Estimates for ideal, clean interfaces

Formula & Method & Remark & Work of separation W$_{sep}$ [J/m²] \\
\hline
hexagonal Tm (0001)/rhombohedral KNdS$_{2}$ (0001) interface & estimated r2SCAN+rVV10 & this method failed a lab check: work of separation & 0.4 \\
hexagonal YGa$_{2}$ (10$\bar{1}$1)/β-WP$_{2}$ (111) interface & estimated r2SCAN+rVV10 & - & 2.3 \\
hexagonal Ti$_{2}$AlC (0001)/orthorhombic PbO (100) interface & estimated r2SCAN+rVV10 & this method failed a lab check: work of separation & 1.5 \\
hexagonal Ru (0001)/cubic V$_{3}$Si (100) interface & estimated r2SCAN+rVV10 & - & 5.4 \\